Machine-learning estimates, not calculations

1. Cmcm NbB(010) on Fm-3m Cu(100): ML-estimated r2SCAN+rVV10 interfacial work of separation 3.7 J/m^2
2. Sc3InN(110)/TmIn3(100) interface: ML-estimated r2SCAN+rVV10 interfacial work of separation 2.1 J/m^2